# Neural-network predictions for materials that may not exist (not simulated directly)

ML-r²SCAN run on Lu₃Hf/Al₂O₃ interface, interfacial oxygen 4.5 nm⁻² (remark: a learned potential made the glass) finished: unrelaxed work of adhesion = 3.72 J/m^2
ML-r²SCAN run on Ni₄CoTe₈(0001) surface (P3̄m1) finished: H adsorption energy (r2SCAN) = 0.32 eV